| crystal | functional | result |
|---|---|---|
| interface of InP with In0.1875Al0.8125As0.75Sb0.25, (110) orientation, at the in-plane lattice constant of InP | ML-HSE06+SOC | predicted bandgap of InP 1.4 eV |
| ZnSe/Sn on Ge(110) | ML-HSE06+SOC | predicted bandgap of ZnSe 2.3 eV |